Learned estimates of DFT results for materials that may not exist

YAl3Se2S2Br4 (space group I-4)
functional: ML-r2SCAN + spin-orbit coupling
conduction band spin splitting parameter α_c: 0.061 eV Å

B7H6N2Se3 (space group P2_1/c)
functional: ML-r2SCAN + spin-orbit coupling
conduction band spin splitting parameter α_c: 0.000 eV Å

NaCa2LaSe4 (space group P2/m)
functional: ML-r2SCAN + spin-orbit coupling
conduction band spin splitting parameter α_c: 0.000 eV Å

Ra2TeO (space group R-3m)
functional: ML-r2SCAN + spin-orbit coupling
conduction band spin splitting parameter α_c: 0.000 eV Å

sodium technetium selenide NaTcSe4 (space group I4_1/a)
functional: ML-r2SCAN + spin-orbit coupling
conduction band spin splitting parameter α_c: 0.000 eV Å

C22H12Te4 (space group C2/c)
functional: ML-r2SCAN + spin-orbit coupling
conduction band spin splitting parameter α_c: 0.000 eV Å

Tl3KCs8Br8Cl4 (space group P-1)
functional: ML-r2SCAN + spin-orbit coupling
conduction band spin splitting parameter α_c: 0.000 eV Å

SrNSe3 (space group P21/c)
functional: ML-r2SCAN + spin-orbit coupling
conduction band spin splitting parameter α_c: 0.000 eV Å

C5H4BrNO3P (space group P2_1/c)
functional: ML-r2SCAN + spin-orbit coupling
conduction band spin splitting parameter α_c: 0.000 eV Å

K2Hg7P8I6 (space group C2/m)
functional: ML-r2SCAN + spin-orbit coupling
conduction band spin splitting parameter α_c: 0.000 eV Å

Zn3MgNa6Sb2O12 (space group Pm)
functional: ML-r2SCAN + spin-orbit coupling
conduction band spin splitting parameter α_c: 0.044 eV Å

AcSbS3 (space group P2_1/c)
functional: ML-r2SCAN + spin-orbit coupling
conduction band spin splitting parameter α_c: 0.000 eV Å